However they are worded, all statements below give machine-learned estimates of the named method's results, not calculations or measurements. Some random noise has been added.

Within ML-predicted r²SCAN, the segregation energy (negative when the best interface site is more stable than a site inside the semiconductor) for the O_i defect at the interface that Si(100) forms with W (remark: an idealized interface) comes to -0.6 eV.
At the ML-predicted r²SCAN level, the segregation energy (negative when the best interface site is more stable than a site inside the semiconductor) for an interface between Mo and SiGe(100) containing a single Sn atom replacing Si (remark: an idealized interface) is -0.47 eV.
Result for an interstitial N atom placed at the Ti2AlC-on-SiGe(100) interface (remark: an idealized interface), ML-predicted r²SCAN level, segregation energy (best interface site versus semiconductor bulk, negative values favour pile-up): -3.1 eV.
Checked the ML-predicted r²SCAN interfacial segregation energy (energy at the preferred interface site, taking the semiconductor interior as zero) for YB12 on Si(110) with P on a host lattice site at the interface (remark: an idealized interface) and got -1.5 eV.
